Surrogate-model predictions

{"compound": "β-gallium oxide", "system": "complex formed by a Mg-on-Ga substitution and the N interstitial", "method": "ML-estimated HSE06", "binding energy (positive if they attract) (Mg_Ga(-1) + N_i(-1) → Mg_Ga–N_i(-2)) [eV]": -0.22}
{"compound": "wurtzite AlN", "space_group": "P63mc", "system": "Ga on N's site next to interstitial N", "method": "ML-estimated HSE06", "binding energy (positive if they attract) (Ga_N(-2) + N_i(-1) → Ga_N–N_i(-3)) [eV]": 0.14}
{"compound": "2H-tungsten diselenide", "system": "complex formed by an In-on-W substitution and a Sr-on-W substitution", "method": "estimated HSE06", "binding energy (positive if they attract) (between neutral defects) [eV]": 1.09}
{"compound": "monoclinic zirconia", "space_group": "P21/c", "system": "complex formed by a F-on-O substitution and the Li interstitial", "method": "estimated HSE06", "binding energy (positive if they attract) (F_O(+1) + Li_i(0) → F_O–Li_i(+1)) [eV]": 0.11}